Surrogate-model predictions

crystal	theory	remark	work of separation [J/m²]
P6₃mc AlN (0001)B covered by P6₃mc ZnO (10-10)	surrogate r2SCAN+rVV10	-	3.3
Fm-3m RbI (100) covered by Pm-3n Nb₃Sn (110)	surrogate r2SCAN+rVV10	this method failed a lab check: work of separation	0.6
I4/mcm V5Si3(110) on Pm-3n Nb3Sn(110)	surrogate r2SCAN+rVV10	-	5
Pm-3m CoAl (100) covered by R-3m PdCoO₂ (0001)	surrogate r2SCAN+rVV10	-	5.1
interface between Sc (0001) and α-cristobalite-structured SiO₂ (001)	surrogate r2SCAN+rVV10	this method failed a lab check: a work of adhesion's change between two substrates	3.2
Pm-3m TiRe (100) covered by Fm-3m DyH₂ (110)	surrogate r2SCAN+rVV10	-	3
interface between Pb (111) and BaO-ended BaTiO₃ (001)	surrogate r2SCAN+rVV10	this method failed a lab check: a work of adhesion's change between two substrates	0.4
Pnma MoO₃ (100) covered by Fm-3m LaSe (100)	surrogate r2SCAN+rVV10	this method failed a lab check: work of separation	2.7
I4₁/a CaMoO₄ (001) covered by Pm-3m TlCl (100)	surrogate r2SCAN+rVV10	-	0.3
P42/mnm TiO2(100) on P-3m1 La2O3(01-11)	surrogate r2SCAN+rVV10	-	1.2
interface between Sr (001) and NbB (111)	surrogate r2SCAN+rVV10	this method has passed no lab check, and failed one on pairs that react	1.7
P63/m Nb3Se4(10-10) on Fm-3m SrO(100)	surrogate r2SCAN+rVV10	this method failed a lab check: work of separation	0.9
Fm-3m Na2O(111) on Immm CsO(010)	surrogate r2SCAN+rVV10	-	0.3
P-3m1 MgBr₂ (0001) covered by Pm-3n V₃Si (111)	surrogate r2SCAN+rVV10	this method failed a lab check: work of separation	0.7
Cmcm CaTi₂O₄ (001) covered by Pm-3m NiAl (110)	surrogate r2SCAN+rVV10	-	1.8
Pnnm RuSb₂ (110) covered by Cmcm YBO₃ (100)	surrogate r2SCAN+rVV10	-	0.8
R-3 Pd20Te7(01-12) on Fm-3m ScSe(100)	surrogate r2SCAN+rVV10	-	1.9
Pm-3m TiRu (100) covered by Im-3m Ta (110)	surrogate r2SCAN+rVV10	-	5.2
Pnna BiTaO4(010) on R-3m LiCoO2(0001)	surrogate r2SCAN+rVV10	-	1.5
P6₃/mmc GaS (0001) covered by P-3m1 PtSe₂ (0001)	surrogate r2SCAN+rVV10	this method failed a lab check: work of separation	0.3
P-31m SrSb₂O₆ (11-20) covered by Fm-3m TaC (100)	surrogate r2SCAN+rVV10	this method failed a lab check: work of separation	2.3
P6₃/m Nb₃S₄ (11-20) covered by I4/mmm HfH₂ (101)	surrogate r2SCAN+rVV10	-	1.4
Pm-3m ErMg (100) covered by Pm-3m Fe₄N (111)	surrogate r2SCAN+rVV10	-	3.3
interface between Ce (111) and Na₂O (110)	surrogate r2SCAN+rVV10	this method failed a lab check: a work of adhesion's change between two substrates	1.6